Estimated by a model fitted to DFT

## Co<sub>2</sub>Si (101) [Pnma] on Rb<sub>2</sub>HgO<sub>2</sub> (110) [I4/mmm]
ML-predicted r2SCAN+rVV10 results
remark: this method failed a lab check: work of separation
W<sub>sep</sub>: 1.3 J/m²

## Cu<sub>3</sub>Sn (001) [Pmmn] on TiAl<sub>3</sub> (001) [I4/mmm]
ML-predicted r2SCAN+rVV10 results
W<sub>sep</sub>: 2.7 J/m²

## PaAs (100) [Fm-3m] on RbDyO<sub>2</sub> (10-11) [R-3m]
ML-predicted r2SCAN+rVV10 results
remark: this method failed a lab check: work of separation
W<sub>sep</sub>: 1.3 J/m²

## Fm-3m TiC(100) on P213 OsSi(100)
ML-predicted r2SCAN+rVV10 results
remark: this method failed a lab check: work of separation
W<sub>sep</sub>: 3.2 J/m²

## W<sub>2</sub>C (101) [Pbcn] on RbDyO<sub>2</sub> (0001) [R-3m]
ML-predicted r2SCAN+rVV10 results
remark: this method failed a lab check: work of separation
W<sub>sep</sub>: 0.6 J/m²

## Cmc21 SrBi2Ta2O9(100) on P42/nmc HfO2(001)
ML-predicted r2SCAN+rVV10 results
W<sub>sep</sub>: 1.9 J/m²

## LiPd (10-10) [P-6m2] on Bi<sub>2</sub>In<sub>4</sub>S<sub>9</sub> (100) [P2<sub>1</sub>/m]
ML-predicted r2SCAN+rVV10 results
remark: this method failed a lab check: work of separation
W<sub>sep</sub>: 1.2 J/m²

## Fm-3m LiH(100) on F-43m InAs(100)
ML-predicted r2SCAN+rVV10 results
W<sub>sep</sub>: 0.4 J/m²

## IrGe (001) [Pnma] on MoC (10-10) [P-6m2]
ML-predicted r2SCAN+rVV10 results
W<sub>sep</sub>: 3.2 J/m²

## Ni<sub>3</sub>Sn<sub>4</sub> (100) [C2/m] on YZn (100) [Pm-3m]
ML-predicted r2SCAN+rVV10 results
W<sub>sep</sub>: 3.4 J/m²

## Be (0001)/Y<sub>2</sub>SiO<sub>5</sub> (−111) stack
ML-predicted r2SCAN+rVV10 results
remark: this method failed a lab check: a work of adhesion's change between two substrates
W<sub>sep</sub>: 1.3 J/m²

## Pt<sub>3</sub>Te<sub>4</sub> (0001) [R-3m] on Ba<sub>3</sub>Nb<sub>2</sub>O<sub>8</sub> (0001) [R-3m]
ML-predicted r2SCAN+rVV10 results
remark: this method failed a lab check: work of separation
W<sub>sep</sub>: 0.3 J/m²

## LaMg (100) [Pm-3m] on Ir (110) [Fm-3m]
ML-predicted r2SCAN+rVV10 results
W<sub>sep</sub>: 4.7 J/m²

## NiMnSb (111) [F-43m] on MgCu<sub>2</sub> (111) [Fd-3m]
ML-predicted r2SCAN+rVV10 results
W<sub>sep</sub>: 2.8 J/m²

## Hf<sub>3</sub>Al<sub>3</sub>C<sub>5</sub> (0001) [P6<sub>3</sub>/mmc] on In (101) [I4/mmm]
ML-predicted r2SCAN+rVV10 results
W<sub>sep</sub>: 2 J/m²

## Fm-3m NaF(100) on P21/c Ag2SiS3(001)
ML-predicted r2SCAN+rVV10 results
W<sub>sep</sub>: 0.3 J/m²

## MnPt (110) [P4/mmm] on SrTiO<sub>3</sub> (110) [Pm-3m]
ML-predicted r2SCAN+rVV10 results
remark: this method failed a lab check: work of separation
W<sub>sep</sub>: 1.4 J/m²

## HfSi (110) [Pnma] on PdCu<sub>3</sub> (100) [Pm-3m]
ML-predicted r2SCAN+rVV10 results
W<sub>sep</sub>: 3.3 J/m²

## CoGe<sub>2</sub> (110) [Cmce] on ZnSe (110) [F-43m]
ML-predicted r2SCAN+rVV10 results
remark: this method failed a lab check: work of separation
W<sub>sep</sub>: 0.9 J/m²

## LaSF (001) [P4/nmm] on Cu<sub>2</sub>CdGeSe<sub>4</sub> (001) [I-42m]
ML-predicted r2SCAN+rVV10 results
W<sub>sep</sub>: 0.8 J/m²

## BaBr<sub>2</sub> (100) [Pnma] on Bi<sub>2</sub>Se<sub>3</sub> (0001) [R-3m]
ML-predicted r2SCAN+rVV10 results
W<sub>sep</sub>: 0.2 J/m²

## Fm-3m Ni(110) on R32 Ni3Se2(11-20)
ML-predicted r2SCAN+rVV10 results
W<sub>sep</sub>: 3.6 J/m²

## GeTe (100) [Fm-3m] on KZnF<sub>3</sub> (100) [Pm-3m]
ML-predicted r2SCAN+rVV10 results
W<sub>sep</sub>: 0.5 J/m²

## ZrNi<sub>3</sub> (10-10) [P6<sub>3</sub>/mmc] on Cs<sub>2</sub>P<sub>3</sub> (111) [Fmmm]
ML-predicted r2SCAN+rVV10 results
remark: this method failed a lab check: work of separation
W<sub>sep</sub>: 1.5 J/m²

## R-3m Y2C(10-14) on C2/c SrSiO3(11-1)
ML-predicted r2SCAN+rVV10 results
remark: this method failed a lab check: work of separation
W<sub>sep</sub>: 0.9 J/m²

## Cu<sub>2</sub>HgSiSe<sub>4</sub> (010) [Pmn2<sub>1</sub>] on AgCuS (100) [Cmcm]
ML-predicted r2SCAN+rVV10 results
W<sub>sep</sub>: 0.5 J/m²

## Pb (110) [Fm-3m] on GeO<sub>2</sub> (10-10) [P3<sub>1</sub>21]
ML-predicted r2SCAN+rVV10 results
remark: this method failed a lab check: work of separation
W<sub>sep</sub>: 1.6 J/m²

## Bi<sub>2</sub>Ir<sub>2</sub>O<sub>7</sub> (100) [Fd-3m] on BaTiF<sub>6</sub> (01-12) [R-3m]
ML-predicted r2SCAN+rVV10 results
remark: this method failed a lab check: work of separation
W<sub>sep</sub>: 0.5 J/m²

## PaAs (100) [Fm-3m] on Rh (111) [Fm-3m]
ML-predicted r2SCAN+rVV10 results
W<sub>sep</sub>: 4.4 J/m²

## P42/mnm MoO2(001) on Pm-3m RbCaF3(100)
ML-predicted r2SCAN+rVV10 results
remark: this method failed a lab check: work of separation
W<sub>sep</sub>: 1.1 J/m²

## NbAu<sub>2</sub> (10-11) [P6/mmm] on Ti (10-10) [P6<sub>3</sub>/mmc]
ML-predicted r2SCAN+rVV10 results
W<sub>sep</sub>: 4 J/m²

## Cu<sub>3</sub>Au (111)/SrO (110) stack
ML-predicted r2SCAN+rVV10 results
remark: this method failed a lab check: a work of adhesion's change between two substrates
W<sub>sep</sub>: 1.2 J/m²